According to ML-r²SCAN+rVV10, C18H28CoF6O6 in P-1 has a predicted bandgap energy of 1.9 eV. At the ML-r2SCAN level, Cd3Ga2Hf6O18 in Cmcm shows a predicted bandgap energy of 3.3 eV. According to ML-r²SCAN+U, CaCr4V2O12 in P63/mmc has a predicted bandgap energy of 1.9 eV. According to ML-r2SCAN, HfCu2Si2 in Cmcm has a predicted bandgap energy of 0.0 eV.